# Predictions of a model fitted to DFT

When the (211) face of strontium tin selenide SrSnSe₂ (P4/mmm, tetragonal) is calculated with an ML model of the study of adsorption in HSE06+D4 (starting from r2SCAN's structures), the ΔE_ads(CH₃) at the HSE06-D4 level is 1.4 eV.

When intermetallic CaLaRh₂In₄ (010) (Amm2, orthorhombic) is calculated with ML-RPBE, the hydrogen adsorption energy calculated with the RPBE functional is -0.2 eV.

We ran ML-DFT (r2SCAN) on the (011) face of magnesium zinc phosphide MgZn₅P₄ (Pmmn, orthorhombic) and found that its Ead of O using r²SCAN is 0.2 eV.

We ran ML-RPBE on the (0001) surface of Rh (P63/mmc) and found that its RPBE adsorption energy of CO is -1.7 eV.

When the (101̄3) face of strontium hafnium nitride SrHf₃N₄ (P6₃/mmc, hexagonal) is calculated with an ML model of the study of adsorption in HSE06+D4 (starting from r2SCAN's structures), the ΔE_ads of H (HSE06-D4) is -1.2 eV.

We ran ML-DFT (r2SCAN) on intermetallic Hf₅Cd (010) (Cmmm, orthorhombic) and found that its r2SCAN-calculated adsorption energy E_ads for OH is -2.5 eV.

We ran ML-RPBE on the (001) face of aluminum oxide AlO (P4/nmm, tetragonal) and found that its hydrogen adsorption energy calculated with the RPBE functional is -0.1 eV.

When Al₇BN₈ (001) (Cm, monoclinic) is calculated with an ML model of the study of adsorption in HSE06+D4 (starting from r2SCAN's structures), the ΔE_ads of S (HSE06-D4) is -0.9 eV.

When SnSbTe₃ (110) (P2₁/m, monoclinic) is calculated with ML-RPBE, the RPBE adsorption energy of OH is 0.7 eV.

We ran an ML model of the study of adsorption in HSE06+D4 (starting from r2SCAN+rVV10's structures) on the (111̄) face of ruthenium arsenide RuAs₄ (C2/m, monoclinic) and found that its ΔE_ads(CO) at the HSE06-D4 level is -1.7 eV.

When the (111) surface of RuZn3 (Pm-3m) is calculated with ML-RPBE, the hydrogen adsorption energy calculated with the RPBE functional is -0.4 eV.

When intermetallic Pd₃In (111) (Pm3̄m, cubic) is calculated with an ML model of the study of adsorption in HSE06 (starting from r2SCAN's structures), the O adsorption energy (HSE06) is 1.6 eV.